Estimated by a model fitted to DFT

| crystal | symmetry | system | functional | remark | result |
|---|---|---|---|---|---|
| HfO2 | Pca21 | hafnium vacancy next to a copper atom at an interstitial site | ML-estimated HSE06 | - | binding energy with pair and constituents neutral 7.15 eV |
| 4H-SiC | - | C atom at an interstitial site beside a Ti atom occupying a Si site | surrogate HSE06 | - | binding energy (positive if they attract) (between neutral defects) 1.17 eV |
| wurtzite AlN | - | Mg substituting for Al beside substitutional Al on the N sublattice | estimated HSE06 | shallow levels aren't counted | transition level above valence band (+3/+1) 2.6 eV |
| α-quartz SiO2 | - | Na atom at an interstitial site beside a P_O substitution | surrogate HSE06 | - | binding energy (positive if they attract) (P_O(-1) + Na_i(-1) → P_O–Na_i(-2)) 0.33 eV |
| wurtzite GaN | - | Mo on Ga's site next to S on N's site | ML-HSE06 | - | fixed-charge binding energy (q = 0) 0.51 eV |
| 2H-MoS2 | P63/mmc | extra Be atom between lattice sites immediately neighbouring a single Te atom replacing S | ML-predicted HSE06 | - | binding energy of the +1 complex -0.03 eV |
| θ-Al2O3 | - | C_i-Cl_i complex | surrogate HSE06 | - | binding energy (attraction positive) for C_i(+1) + Cl_i(+1) → C_i–Cl_i(+2) 0.55 eV |
| β-Si3N4 | - | Li_Si-Mg_Si pair | ML-estimated HSE06 | shallow levels aren't counted | transition level below conduction band (-1/-2) 4.15 eV |
| ZrO2 | - | Be on Zr moving with a neighbouring V_Zr, q = -6, monoclinic | ML-predicted r2SCAN | - | migration enthalpy 1.8 eV |
| 2H-WS2 | P63/mmc | complex of Ga occupying one W site and the O_i defect at nearest-neighbour separation | ML-HSE06 | shallow levels aren't counted | energy of the -1/-2 transition below the conduction band bottom 0.81 eV |
| CaF2 | Fm-3m | Sc-on-Ca substitution directly beside C occupying one Ca site | surrogate HSE06 | - | energy lowering upon pairing, C_Ca(-4) + Sc_Ca(-1) → C_Ca–Sc_Ca(-5) 1.38 eV |
| zinc-blende GaAs | - | Al_Ga-C_As complex | estimated HSE06 | - | association energy for Al_Ga(0) + C_As(-1) → Al_Ga–C_As(-1) 0.07 eV |